Estimates from a network trained on simulations for real and hypothetical materials:

With ML-r²SCAN, we obtain for BCZr2 (space group Cm) a room-temperature resistivity of 26.1 μΩ-cm.
Calculations on LaPdZn2 (space group Cmcm) with ML-r²SCAN yield a room-temperature resistivity of 47 μΩ-cm.
With ML-PBEsol+SOC, we obtain for In2Nb2Ni6S9Sb2 (space group P3m1) a room-temperature resistivity of 75 μΩ-cm.
Calculations on GaRh3 (space group Pm-3m) with ML-r²SCAN yield a room-temperature resistivity of 21.4 μΩ-cm.
With ML-r²SCAN, we obtain for Cu4FeGe4Pt5Sc3 (space group Immm) a room-temperature resistivity of 64 μΩ-cm.
Calculations on Co3P2Ti (space group R3) with ML-PBEsol+SOC yield a room-temperature resistivity of 147 μΩ-cm.
With ML-PBEsol+SOC, we obtain for As2Ni3 (space group P-4m2) a room-temperature resistivity of 26.2 μΩ-cm.
With ML-r²SCAN, we obtain for Au7Cu49IrNi7 (space group R3m) a room-temperature resistivity of 6.4 μΩ-cm.